Machine-learning estimates, not calculations

hexagonal LaSeF(0001)/hexagonal CdSe(0001)A interface by ML-estimated r²SCAN+rVV10 → separation work 0.8 J m-2
Fm-3m Cu(100) on Pm-3m YbHg(110) by ML-estimated r²SCAN+rVV10 → separation work 2.58 J m-2
hexagonal YSi₂(101̄1)/orthorhombic Nb₂C(100) interface by ML-estimated r²SCAN+rVV10 → separation work 2.81 J m-2
hexagonal CuS(0001)/orthorhombic Cu₂CdGeS₄(010) interface by ML-estimated r²SCAN+rVV10 (remark: this method failed a lab check: work of separation) → separation work 0.77 J m-2
Im-3m Na(100) on Pm-3m FeNi3(111) by ML-estimated r²SCAN+rVV10 → separation work 1.45 J m-2
interface between CoAl(110) and Ta₂C(0001) (anti-CdI2 structure) by ML-estimated r²SCAN+rVV10 (remark: this method has passed no lab check, and failed one on pairs that react) → ideal work of separation (W_sep) 5.08 J m-2
tetragonal NbAs(001)/hexagonal WN(0001) interface by ML-estimated r²SCAN+rVV10 → separation work 5.65 J m-2
hexagonal TaB₂(0001)/cubic HfMo₂(100) interface by ML-estimated r²SCAN+rVV10 → separation work 5.44 J m-2